Read every value below as a machine-learned estimate of what the stated method would give, not as a calculation or measurement. Some random noise has been added.

ML-r2SCAN+rVV10 interfacial work of separation for the interface between Au(001) and rhombohedral MoB2-type MoB2(10-14) containing 12.8 H atoms per square nanometre (remark: this method has passed no lab check, and failed one on pairs that react): 1.03 J/m2.
ML-r2SCAN+rVV10 puts the work of separation (relaxed separated slabs minus the joined interface, per unit area, with the impurity on its preferred side) for Pt3Sn(111) on InTaO4(010) (wolframite structure) with B at an areal density of 6.0 nm^-2 where the two meet (remark: this method failed a lab check: a work of adhesion's change between two substrates) at 2.3 J/m².
If you need the interfacial work of separation for the In(101)/4H-type SiC(11-20) stack with 1.2e15 atoms/cm² of F between the layers (remark: this method failed its lab check), ML-r2SCAN+rVV10 gives 2.31 J/m2.
As for Ce(001) deposited over B at 0.80 monolayer coverage on Zr-ended aluminium diboride-type ZrB2(0001) (remark: not checked against measurements), the relaxed work of adhesion with ML-r2SCAN comes out at about 3.2 J/m².
Next is Re(0001) on Si3N4(0001) (β-silicon nitride structure) with 10.0 atoms of B per square nanometre between them (remark: not checked against measurements), where ML-r2SCAN puts the relaxed film-substrate work of separation at 2.8 J/m².
Estimated relaxed adhesion energy (work per area to split the interface, minimized over which surface keeps the impurity) for the Ru(0001)/Ni2B(101) (CuAl2 structure) boundary decorated with H at a dose of 4.7e14 cm^-2 (remark: not checked against measurements) (ML-r2SCAN): 3.51 J/m².
For the interfacial work of separation of C-ended WC(0001) (tungsten carbide structure) covered first with Mn impurities at 9.6e14 cm⁻² and then with Cr(110) (remark: this method has passed no lab check, and failed one on pairs that react), ML-r2SCAN+rVV10 yields 3.90 J/m².
For Ni(001)/HfO2(001) (baddeleyite structure) with 5.7 Ti atoms per square nanometre between film and substrate (remark: not checked against measurements), the ML-r2SCAN relaxed separation work is 1.74 J/m2.
